All results below come from a machine-learned surrogate that estimates what the named method would give; none is a calculation or measurement. Some random noise has been added.

The ML-predicted HSE06 result for the interstitial detachment energy (cost of moving the added interstitial far from the cluster, all species neutral) of the defect in Si made by adding W at an interstitial site to the Al4V cluster is about 2.6 eV.
Going by ML-predicted HSE06, the defect-defect binding energy for the first-neighbour pair formed by S occupying one Si site and the Mo_Si substitutional defect in Si (remark: all defects neutral) should be 2.1 eV.
ML-predicted HSE06 pair binding energy for substitutional Li on the Ge site next to an extra Ru atom between lattice sites in SiGe, ordered as zinc blende (the real alloy is random) (remark: all defects neutral): about 2.4 eV.
Turning to a pair of adjacent defects in germanium comprising the Ba-on-Ge substitution and substitutional Ag, the ML-predicted HSE06 neutral complex binding energy amounts to 1.56 eV.
With exchange and correlation described by ML-predicted HSE06, the neutral binding energy (referenced to the two isolated neutral defects, positive if pairing is favoured) for the nearest-neighbour configuration of substitutional Li on the Si site and the In_Si substitutional defect in SiGe is 0.5 eV.
